Estimates for ideal, clean interfaces

TaRu(110) on top of chromium monoboride (111) by ML-estimated r²SCAN+rVV10 => work of separation 4.88 J/m²
R-3m MgAl2Se4(0001) on Cmcm AgCuS(001) by ML-estimated r²SCAN+rVV10 => work of separation 0.29 J/m²